Calculated results with some random noise added

HfZrO4 (Pc), La on Hf's site next to Ti on Hf's site, an ordered alloy by approximate HSE06 (remark: the host may rearrange around La_Hf–Ti_Hf(+1); the host may rearrange around La_Hf–Ti_Hf(+2)) -> thermodynamic charge transition level (+2/+1) from the valence band 0.15 eV
wurtzite AlN, missing Al atom beside O substituting for N by approximate HSE06 -> position of the +1/0 level above the VBM 1.12 eV
silicon, Bi on the Si site paired with a Bi atom occupying a Si site by approximate HSE06 -> +1/0 level relative to the VBM 0.95 eV
α-Al2O3, Hf occupying one Al site and a single Hf atom replacing Al on neighbouring sites by approximate HSE06 -> thermodynamic charge transition level (-1/-2) from the valence band 7.65 eV
wurtzite GaN, 1NN complex of F substituting for N with F on the N sublattice by approximate HSE06 -> +4/+2 charge-state transition energy above the VBM 1.34 eV
monoclinic HfO2 (P21/c), In on Hf's site next to Sc on Hf's site by approximate HSE06 (remark: the host may rearrange around In_Hf–Sc_Hf(+1)) -> ε(+1/0) above the valence band maximum 0.25 eV
4H-SiC, S_C substitutional defect and O on the C sublattice on neighbouring sites by approximate HSE06 -> transition level above valence band (+2/+1) 2.02 eV